1. Ba22ZnIn28Si29 (I-4m2): ML-r2SCAN meta-GGA elastic stiffness constant C11 82 GPa